Surrogate-model predictions

According to surrogate r2SCAN+rVV10, GaGeTe (0001) (R-3m) with a RbYS2 (0001) (R-3m) overlayer has a W_sep of 0.2 J m⁻².
According to surrogate r2SCAN+rVV10, Pr2O2Se (0001) (P-3m1) with a MnIr (112) (P4/mmm) overlayer (remark: this method failed a lab check: work of separation) has a W_sep of 1.72 J m⁻².
According to surrogate r2SCAN+rVV10, Re (0001) (P6_3/mmc) with a ThRh3 (110) (Pm-3m) overlayer has a W_sep of 4.65 J m⁻².
According to surrogate r2SCAN+rVV10, LaOF (001) (P4/nmm) with an In (110) (I4/mmm) overlayer (remark: this method failed a lab check: work of separation) has a W_sep of 0.46 J m⁻².
At the surrogate r2SCAN+rVV10 level, La(001) on Li2CO3(001) (zabuyelite structure) (remark: this method failed a lab check: a work of adhesion's change between two substrates) shows a W_sep of 0.43 J m⁻².
According to surrogate r2SCAN+rVV10, Zr5Ge3 (0001) (P6_3/mcm) with a FePt (101) (P4/mmm) overlayer has a W_sep of 3.28 J m⁻².
According to surrogate r2SCAN+rVV10, NbTe2 (20-1) (C2/m) with a Ni2B (211) (I4/mcm) overlayer has a W_sep of 1.34 J m⁻².
According to surrogate r2SCAN+rVV10, CdCN2 (01-12) (R-3m) with a BaTe2 (112) (I4/mcm) overlayer has a W_sep of 0.62 J m⁻².
According to surrogate r2SCAN+rVV10, MgBr2 (0001) (P-3m1) with a PdSi (111) (Pnma) overlayer (remark: this method failed a lab check: work of separation) has a W_sep of 0.3 J m⁻².
According to surrogate r2SCAN+rVV10, MgPd (110) (Pm-3m) with a Ni5Ge3 (100) (C2) overlayer has a W_sep of 2.74 J m⁻².
According to surrogate r2SCAN+rVV10, YB12 (110) (Fm-3m) with a Dy (10-10) (P6_3/mmc) overlayer has a W_sep of 4.47 J m⁻².
According to surrogate r2SCAN+rVV10, I4/mmm In(101) on Fdd2 Ba3P4(110) (remark: this method failed a lab check: work of separation) has a W_sep of 0.76 J m⁻².
According to surrogate r2SCAN+rVV10, I41md TaP(001) on Pnma PtSi(100) has a W_sep of 4.08 J m⁻².
At the surrogate r2SCAN+rVV10 level, IrO2 (101) (P4_2/mnm) with a Zn (10-10) (P6_3/mmc) overlayer shows a W_sep of 2.19 J m⁻².
According to surrogate r2SCAN+rVV10, Cu (111)/Mo2B (101) (remark: this method has passed no lab check, and failed one on pairs that react) has a W_sep of 3.6 J m⁻².
According to surrogate r2SCAN+rVV10, SrSe (100) (Fm-3m) with a NbPd3 (001) (I4/mmm) overlayer (remark: this method failed a lab check: work of separation) has a W_sep of 1.2 J m⁻².
At the surrogate r2SCAN+rVV10 level, NaBr (100) (Fm-3m) with a ScSe (100) (Fm-3m) overlayer (remark: this method failed a lab check: work of separation) shows a W_sep of 0.21 J m⁻².
At the surrogate r2SCAN+rVV10 level, P-3m1 PtSe2(0001) on Pnnm RuSb2(110) (remark: this method failed a lab check: work of separation) shows a W_sep of 0.43 J m⁻².
According to surrogate r2SCAN+rVV10, Li (110)/LiF (110) (remark: this method failed a lab check: a work of adhesion's change between two substrates) has a W_sep of 0.8 J m⁻².
At the surrogate r2SCAN+rVV10 level, Cs2PbCl6 (110) (Fm-3m) with a Nb5Te4 (100) (I4/m) overlayer (remark: this method failed a lab check: work of separation) shows a W_sep of 0.99 J m⁻².
According to surrogate r2SCAN+rVV10, Xe (111) (Fm-3m) with a Co (100) (Fm-3m) overlayer (remark: this method failed a lab check: work of separation) has a W_sep of 0.16 J m⁻².
According to surrogate r2SCAN+rVV10, HgPo (100) (Fm-3m) with a ScRh3 (100) (Pm-3m) overlayer has a W_sep of 2.91 J m⁻².
At the surrogate r2SCAN+rVV10 level, SnSe (010) (Cmcm) with a CuS2 (100) (Pa-3) overlayer (remark: this method failed a lab check: work of separation) shows a W_sep of 0.48 J m⁻².
At the surrogate r2SCAN+rVV10 level, AgCd2GaS4 (100) (Pmn2_1) with a LaH2 (111) (Fm-3m) overlayer (remark: this method failed a lab check: work of separation) shows a W_sep of 1.57 J m⁻².
At the surrogate r2SCAN+rVV10 level, InAs (111)A (F-43m) with a MgAl2C2 (0001) (P-3m1) overlayer shows a W_sep of 0.67 J m⁻².
According to surrogate r2SCAN+rVV10, LiCl (100) (Fm-3m) with a TaB (111) (Cmcm) overlayer (remark: this method failed a lab check: work of separation) has a W_sep of 0.66 J m⁻².
At the surrogate r2SCAN+rVV10 level, BaS3 (001) (P-42_1m) with a HgIn (01-12) (R-3m) overlayer (remark: this method failed a lab check: work of separation) shows a W_sep of 0.5 J m⁻².
According to surrogate r2SCAN+rVV10, CaZn2As2 (0001) (P-3m1) with a NbAu2 (10-11) (P6/mmm) overlayer (remark: this method failed a lab check: work of separation) has a W_sep of 1.74 J m⁻².
At the surrogate r2SCAN+rVV10 level, RuP2 (101) (Pnnm) with a Mo3B2 (201) (P4/mbm) overlayer (remark: this method failed a lab check: work of separation) shows a W_sep of 3.58 J m⁻².
At the surrogate r2SCAN+rVV10 level, CaH2 (001) (Pnma) with a Mo2C (101) (Pbcn) overlayer (remark: this method failed a lab check: work of separation) shows a W_sep of 2.29 J m⁻².
According to surrogate r2SCAN+rVV10, P63/mmc Nd(0001) on F-43m GaN(110) (remark: this method failed a lab check: work of separation) has a W_sep of 2.61 J m⁻².
According to surrogate r2SCAN+rVV10, Sr2Nb2O7 (010) (Cmc2_1) with an AgGaS2 (101) (I-42d) overlayer has a W_sep of 0.47 J m⁻².